Surrogate-model predictions

Cmcm TaB(010) covered by P6̄2m TaN(101̄1) was studied in ML-r²SCAN+rVV10, where its work of separation (WoS) equals 4.36 J/m^2.